A fitted model's guesses for materials that may not exist

ML-r2SCAN with HSE06 band edges run on Zr6FeAl2 on 4H-SiC(0001) (remark: this method failed a lab check) finished: p-type Schottky barrier height = 2.18 eV
ML-r²SCAN run on monoclinic Ge3Hf4Ni (Pm) finished: bulk modulus under hydrostatic loading = 148 GPa
ML-HSE06 run on chalcopyrite As2BeGe finished: electronic polarizability = 14.3 Å³ per formula unit
ML-r²SCAN run on SrZn4Te5 (I-4) finished: magnetic moment = 0.000 Bohr magnetons per atom
ML-r2SCAN+rVV10 run on tetragonal Bi4Ca2Ga (I4/mmm) finished: mass per unit volume = 7.79 g/cc
ML-r²SCAN run on monoclinic Co2Ga2In3Zr4 (P2/m) finished: CIELAB lightness = 78.1
ML-r²SCAN run on tetragonal N2TeU2 (I4/mmm) finished: magnetic energy difference ΔE = E_other − EFM (lowest-energy other order) = 14 meV per magnetic atom
ML-r²SCAN run on monoclinic BaO8TeV2 (C2/m) finished: estimated direct band gap with SOC = 2.15 eV
ML-r²SCAN run on Mn4Al14GaFe5 (R-3) finished: quasi-static Q_LSPR (−ε1/ε2) at 633 nm = 0.01
ML-r2SCAN with spin–orbit coupling run on orthorhombic GeInN3Zn (C2221) finished: spin splitting ΔCB = 0.0 meV
ML-HSE06 with spin–orbit coupling run on CdS0.375Te0.625/CdSe0.0625Te0.9375 on CdTe(110) finished: estimated band gap Eg of CdSe0.0625Te0.9375 = 1.18 eV
ML-r²SCAN run on tetragonal In2NOZr6 (I4/mmm) finished: wavelength at the reflectance minimum = 699 nm
ML-r2SCAN+rVV10 run on tetragonal Ag2BaSe4Ti (I-42m) finished: me* in the ab plane = 1.43 m₀
ML-r²SCAN run on hexagonal BaIn2Pb3 (P6/mmm) finished: ωp,min = 4.69 eV
ML-r²SCAN run on cubic Ge4La3Mn4 (I-43m) finished: elastic modulus c44 = 47.1 GPa
ML-r²SCAN run on monoclinic As6Hf5 (C2/m) finished: abs. cross section per particle volume (small sphere in water, 400–700 nm) = 12.8 μm²/μm³